Estimated by a model fitted to DFT

Within estimated r2SCAN+rVV10, an α-Ti<sub>3</sub>SiC<sub>2</sub>(0001)/cubic Cu<sub>3</sub>Au(111) junction is found to have a work of separation of 4.09 J m⁻².
a trigonal ZrTe<sub>2</sub>(0001)/hexagonal Hf<sub>5</sub>Ge<sub>3</sub>(0001) junction was studied in estimated r2SCAN+rVV10, where its work of separation equals 1.66 J m⁻².
Within estimated r2SCAN+rVV10, the Ba(110)/rhombohedral MoB2-structured MoB<sub>2</sub>(10−14) interface (remark: this method has passed no lab check, and failed one on pairs that react) is found to have a work of separation of 2.11 J m⁻².
a trigonal HfS<sub>2</sub>(0001)/cubic Li<sub>2</sub>S(111) junction was studied in estimated r2SCAN+rVV10, where its work of separation equals 0.38 J m⁻².
a B2 ThTe(110)/orthorhombic Sb<sub>2</sub>Se<sub>3</sub>(101) junction was studied in estimated r2SCAN+rVV10 (remark: this method failed a lab check: work of separation), where its work of separation equals 1.41 J m⁻².
Im-3m Fe(110) on Fm-3m NaF(100) was studied in estimated r2SCAN+rVV10 (remark: this method failed a lab check: work of separation), where its work of separation equals 0.35 J m⁻².
a hexagonal Re(0001)/tetragonal TiAl<sub>3</sub>(101) junction was studied in estimated r2SCAN+rVV10, where its work of separation equals 4.26 J m⁻².
Within estimated r2SCAN+rVV10, a hexagonal WC(10-10)/cubic CdTe(100) junction (remark: this method failed a lab check: work of separation) is found to have a work of separation of 0.64 J m⁻².
Within estimated r2SCAN+rVV10, Fm-3m GdSb(100) on Pm-3m TmTl(111) is found to have a work of separation of 1.61 J m⁻².
Within estimated r2SCAN+rVV10, a cubic LaMg(100)/B3 AlSb(100) junction (remark: this method failed a lab check: work of separation) is found to have a work of separation of 2.26 J m⁻².
Within estimated r2SCAN+rVV10, a rhombohedral RbLaO<sub>2</sub>(10-14)/monoclinic TiS<sub>3</sub>(001) junction is found to have a work of separation of 0.55 J m⁻².
a hexagonal NbAu<sub>2</sub>(10-10)/tetragonal MnAl(001) junction was studied in estimated r2SCAN+rVV10, where its work of separation equals 4.4 J m⁻².
a TaN(11-20) [P-6m2]/hexagonal MoP(10-10) junction was studied in estimated r2SCAN+rVV10, where its work of separation equals 2.9 J m⁻².
Within estimated r2SCAN+rVV10, a MgCu2-type NdPt<sub>2</sub>(110)/tetragonal MoO<sub>2</sub>(101) junction is found to have a work of separation of 2.77 J m⁻².
Pm-3m TiRu(100) on Pnma IrGe(001) was studied in estimated r2SCAN+rVV10, where its work of separation equals 4.45 J m⁻².
Within estimated r2SCAN+rVV10, a hexagonal K<sub>3</sub>Bi(0001)/cubic FeSi(100) junction is found to have a work of separation of 0.86 J m⁻².
Within estimated r2SCAN+rVV10, a fluorite-type PtIn<sub>2</sub>(110)/orthorhombic CaCl<sub>2</sub>(110) junction (remark: this method failed a lab check: work of separation) is found to have a work of separation of 0.35 J m⁻².
Within estimated r2SCAN+rVV10, the Pb(111)/M′-fergusonite-structured YTaO<sub>4</sub>(−111) interface (remark: this method failed a lab check: a work of adhesion's change between two substrates) is found to have a work of separation of 0.39 J m⁻².
a cubic CoSi(110)/orthorhombic Pd<sub>3</sub>B(001) junction was studied in estimated r2SCAN+rVV10, where its work of separation equals 3.32 J m⁻².
Within estimated r2SCAN+rVV10, a cubic RuAl(100)/tetragonal MgSiAs<sub>2</sub>(001) junction (remark: this method failed a lab check: work of separation) is found to have a work of separation of 4.35 J m⁻².
a hexagonal TaB<sub>2</sub>(10-11)/cubic Cs<sub>2</sub>GeF<sub>6</sub>(110) junction was studied in estimated r2SCAN+rVV10 (remark: this method failed a lab check: work of separation), where its work of separation equals 0.66 J m⁻².
a cubic Ca(111)/hexagonal MoTe<sub>2</sub>(0001) junction was studied in estimated r2SCAN+rVV10 (remark: this method failed a lab check: work of separation), where its work of separation equals 0.97 J m⁻².
Within estimated r2SCAN+rVV10, a 3C-Ag(100)/orthorhombic Sr<sub>2</sub>In<sub>2</sub>O<sub>5</sub>(100) junction (remark: this method failed a lab check: work of separation) is found to have a work of separation of 1.39 J m⁻².
Within estimated r2SCAN+rVV10, P63/mmc Ho(10-10) on R-3m NaErS2(0001) (remark: this method failed a lab check: work of separation) is found to have a work of separation of 1.26 J m⁻².
a tetragonal FePt(001)/cubic perovskite RbGeI<sub>3</sub>(100) junction was studied in estimated r2SCAN+rVV10 (remark: this method failed a lab check: work of separation), where its work of separation equals 1.28 J m⁻².
an α-GaF<sub>3</sub>(0001)/trigonal CaCd<sub>2</sub>Sb<sub>2</sub>(0001) junction was studied in estimated r2SCAN+rVV10, where its work of separation equals 1.19 J m⁻².
a cubic LuPd(111)/cubic Ni<sub>3</sub>Ge(100) junction was studied in estimated r2SCAN+rVV10, where its work of separation equals 3.85 J m⁻².
a cubic ZrN(100)/tetragonal Zr<sub>2</sub>Si(001) junction was studied in estimated r2SCAN+rVV10, where its work of separation equals 3.29 J m⁻².
Within estimated r2SCAN+rVV10, Fm-3m Cu(100) on Pmn21 Cu3PSe4(010) (remark: this method failed a lab check: work of separation) is found to have a work of separation of 1.51 J m⁻².
Within estimated r2SCAN+rVV10, an orthorhombic YGe(001)/β-Co(110) junction is found to have a work of separation of 2.63 J m⁻².
P63/mcm Y5Si3(10-10) on Fm-3m Au(100) was studied in estimated r2SCAN+rVV10, where its work of separation equals 3.33 J m⁻².
a fluorite-type PtIn<sub>2</sub>(111)/α-CaF<sub>2</sub>(111) junction was studied in estimated r2SCAN+rVV10 (remark: this method failed a lab check: work of separation), where its work of separation equals 0.33 J m⁻².